Properties predicted by machine learning for known or invented materials

1. interface between Ta₃B₄ and AlN(0001̄): ML-r²SCAN interfacial energy 2.72 J m-2
2. Zr3In on SiGe(110): ML-r2SCAN with HSE06 band edges (remark: this method failed a lab check) n-type SBH 0.52 eV